Estimated by a model fitted to DFT

Q: What does ML-predicted hybrid DFT (HSE06) give for the P_In-As_In associate in zinc blende InP (F-43m, no. 216) (remark: shallow levels aren't counted)?
A: The transition level above valence band (+2/+1) is 0.94 eV.

Task: estimate the ML-hybrid DFT (HSE06) result for I on S's site next to Zr on Zn's site in zinc-blende ZnS (F-43m).
Answer: binding energy (positive if they attract) (between neutral defects) 0.55 eV

Q: What does surrogate hybrid DFT (HSE06) give for the Liᵢ-Liᵢ associate in monoclinic HfO₂?
A: The binding energy (positive if they attract) (Li_i(+1) + Li_i(+1) → Li_i–Li_i(+2)) is -0.1 eV.

Q: What does estimated hybrid DFT (HSE06) give for B on Si's site next to interstitial O in alpha-quartz SiO2 (P3221)?
A: The binding energy (positive if they attract) (B_Si(0) + O_i(0) → B_Si–O_i(0)) is 1.99 eV.

Task: estimate the estimated hybrid DFT (HSE06) result for the Cuᵢ-Te_O associate in α-Al₂O₃ (R-3c, no. 167).
Answer: binding energy (positive if they attract) (Fermi level at the valence band's top) -2.31 eV

Task: estimate the ML-hybrid DFT (HSE06) result for the complex formed by vanadium in an interstitial position and a substitutional Mn impurity at the Ga site in wurtzite GaN (remark: shallow levels aren't counted).
Answer: transition level below conduction band (+3/+2) 2.92 eV

Task: estimate the ML-estimated hybrid DFT (HSE06) result for the In_Zr-As_O associate in ordered Hf₀.₅Zr₀.₅O₂ (Pc, no. 7) (alloy in an ordered configuration) (remark: shallow levels aren't counted).
Answer: transition level below conduction band (+2/0) 3.16 eV

Task: estimate the surrogate hybrid DFT (HSE06) result for the Ti_Si-Se_C associate in 4H-SiC (P6₃mc, no. 186).
Answer: binding energy (positive if they attract) (Se_C(0) + Ti_Si(0) → Se_C–Ti_Si(0)) 1.33 eV

Task: estimate the estimated DFT (r2SCAN) result for interstitial Hf diffusion in rutile SnO₂ (P4₂/mnm, no. 136) (+2 charge state).
Answer: migration barrier 1.89 eV

Q: What does ML-hybrid DFT (HSE06) give for the Te_S-Sb_Mo associate in 2H-MoS₂?
A: The binding energy (positive if they attract) (Sb_Mo(-1) + Te_S(0) → Sb_Mo–Te_S(-1)) is -0.05 eV.

Q: What does ML-estimated hybrid DFT (HSE06) give for the Hᵢ-Mg_In associate in InGaZnO₄ (indium gallium zinc oxide) (P2/m, no. 10) (alloy in an ordered configuration)?
A: The binding energy (positive if they attract) (between neutral defects) is 3.2 eV.

Q: What does surrogate hybrid DFT (HSE06) give for the S_O-Na_Zr associate in monoclinic ZrO₂ (P2₁/c, no. 14)?
A: The binding energy (positive if they attract) (Na_Zr(-3) + S_O(+2) → Na_Zr–S_O(-1)) is 2.3 eV.

Task: estimate the ML-estimated hybrid DFT (HSE06) result for C on N's site next to interstitial Fe in h-BN (P63/mmc).
Answer: binding energy (positive if they attract) (C_N(0) + Fe_i(+1) → C_N–Fe_i(+1)) 2.27 eV

Q: What does surrogate DFT (r2SCAN) give for interstitial Pd diffusion in zinc blende CdTe (F-43m, no. 216) (+2 charge state)?
A: The migration barrier is 0.67 eV.

Q: What does surrogate hybrid DFT (HSE06) give for the V_O-Mo_Be associate in wurtzite BeO (P6₃mc, no. 186)?
A: The binding energy (positive if they attract) (Fermi level at the conduction band's bottom) is 1.63 eV.

Q: What does surrogate hybrid DFT (HSE06) give for the Ni_Zn-Cl_O associate in wurtzite ZnO (P6₃mc, no. 186)?
A: The binding energy (positive if they attract) (Cl_O(+1) + Ni_Zn(0) → Cl_O–Ni_Zn(+1)) is 0.12 eV.

Q: What does ML-hybrid DFT (HSE06) give for Li on Ga's site next to Nb on Ga's site in beta-Ga2O3 (C2/m)?
A: The binding energy (positive if they attract) (Li_Ga(-2) + Nb_Ga(+2) → Li_Ga–Nb_Ga(0)) is 2.11 eV.

Task: estimate the surrogate hybrid DFT (HSE06) result for the V_N-Te_N associate in sinoite (Si₂N₂O).
Answer: binding energy (positive if they attract) (between neutral defects) 3.99 eV

Q: What does ML-predicted hybrid DFT (HSE06) give for the V_W-Zn_W associate in tungstenite (WS₂) (P6₃/mmc, no. 194)?
A: The binding energy (positive if they attract) (Zn_W(-2) + v_W(-1) → Zn_W–v_W(-3)) is 0.34 eV.

Q: What does estimated hybrid DFT (HSE06) give for the Mnᵢ-Lu_In associate in bixbyite In₂O₃ (Ia-3, no. 206) (remark: shallow levels aren't counted)?
A: The transition level above valence band (+4/+3) is 0.6 eV.

Q: What does ML-predicted DFT (r2SCAN) give for the Cu–vacancy pair moving on the Ga sublattice in zinc blende GaSb (F-43m, no. 216) (+1 charge state)?
A: The migration barrier is 1.38 eV.

Q: What does ML-predicted hybrid DFT (HSE06) give for the Feᵢ-Te_Si associate in diamond cubic Si?
A: The binding energy (positive if they attract) (between neutral defects) is 0.43 eV.

Q: What does ML-DFT (r2SCAN) give for Bi migration by the interstitial mechanism in CaF2 (Fm-3m) (fluorite-type, charge +3)?
A: The migration barrier is 1.99 eV.

Q: What does ML-estimated hybrid DFT (HSE06) give for N on O's site next to Si on Sn's site in α-SnO (P4/nmm)?
A: The binding energy (positive if they attract) (between neutral defects) is 0.29 eV.